AlF3(01-12) [R-3c]/InNbO4(010) [P2/c] heterojunction, fit 2 / ML-r2SCAN+rVV10 with HSE06 band edges / E_v(AlF3) - E_v(InNbO4): -3.05 eV